Estimated by a model fitted to DFT

ML-estimated HSE06 gives a C atom occupying an O site paired with P on the O site in alpha-quartz SiO2 (P3221) (remark: shallow levels aren't counted) a transition level above valence band (0/-1) of 5 eV.

surrogate r2SCAN predicts that the interstitial Sr atom in the +2 charge state in GaN (wurtzite) has a migration energy of 1.08 eV.

ML-HSE06 predicts that Zn at a site normally held by Ca directly beside the Zn_Ca substitutional defect in fluorite CaF2 (remark: shallow levels aren't counted) has a -2/-4 thermodynamic level below the CBM of 0.54 eV.

estimated HSE06 gives a complex of a Ba_Ga substitution and substitutional beryllium on the gallium sublattice in monoclinic Ga2O3 (remark: shallow levels aren't counted) a transition level below conduction band (-1/-2) of 2.1 eV.

ML-r2SCAN predicts that interstitial Re diffusion in TiO2 (I41/amd) (anatase, charge +5) has a migration barrier of 2.06 eV.

ML-estimated HSE06 predicts that As on P moving with a neighbouring V_P [+1] in zinc-blende GaP has a migration energy of 2.89 eV.

ML-r2SCAN gives the +3 state of the interstitial La atom in garnet Y3Al5O12 a migration barrier of 1.67 eV.

ML-predicted HSE06 predicts that K substituting for B and a single F interstitial side by side in h-BN has a reaction energy gain for K_B(0) + F_i(-1) → K_B–F_i(-1) of 2.52 eV.

ML-estimated HSE06 predicts that the Ge vacancy beside S replacing a Si atom in SiGe, ordered as zinc blende (the real alloy is random) has an equilibrium binding energy at mid-gap of 2.39 eV.

ML-estimated HSE06 predicts that a complex of substitutional Be on the Zr site and Li at a site normally held by Zr at nearest-neighbour separation in zircon, ZrSiO4 has a binding energy of the -3 complex of 0.31 eV.

estimated HSE06 predicts that Nb on In's site next to P on In's site in zinc-blende InP has a binding energy of the complex formed via Nb_In(+1) + P_In(+2) → Nb_In–P_In(+3) of -0.36 eV.

surrogate HSE06 predicts that the nearest-neighbour pair of the P-on-N substitution and one Lu atom in place of a host Al atom in wurtzite AlN (remark: shallow levels aren't counted) has a charge transition level (+2/+1) below the conduction band minimum of 4.76 eV.

ML-HSE06 predicts that the Be_Zn-Si_In complex in InGaZnO4 (P2/m) (an ordered alloy) has a binding energy associated with Be_Zn(0) + Si_In(+1) → Be_Zn–Si_In(+1) of 0.1 eV.

ML-predicted HSE06 predicts that a complex of a vacant B site and a Cl atom at an interstitial site in zinc-blende BAs has a complex binding energy for total charge -1 of 2.82 eV.

ML-predicted r2SCAN gives the +4 state of C interstitial in GeO2 (P42/mnm) (rutile) a hopping barrier for long-range diffusion of 1.29 eV.

ML-estimated HSE06 predicts that an interstitial H atom with Sc substituting for C as its nearest neighbour in 3C-SiC (F-43m) has a pair binding energy at total charge 0 of 1.86 eV.